Estimates, from a fitted model

For each compound: ML-estimated direct gap [electron volts]; ML-estimated thermal conductivity [W/(m K)]
(CH3NH3)3Sb2I9 = 2.23 1.0
Ge10Te11Mo3Se14 = 0.81 1.1
NaAg4S3 [P4/mmm] = 1.38 0.63
Co3Tl10GaCl19 = 3.02 0.46
In3PTe3 = 0.96 1.0
KSbTa2S6 [P21] = 1.47 0.9
GdTlTe2 = 0.90 0.9
Ti0.09Al0.91N = 5.36 15